Estimates, from a fitted model

# ML-estimated bandgap [eV]; ML-estimated thermal conductivity [W/(m K)]
LaLiO2, 5.34, 2.91
NbCu0.98Ag0.02N2, 1.36, 10.8
GdCsTe2, 2.34, 1.10
YCs2KI6, 3.84, 0.479
LiLu3Cl2O4, 6.01, 4.06
AsLa2CuSe4, 1.38, 0.96
Zn3PN, 1.11, 4.51
KH5SO4, 6.56, 0.97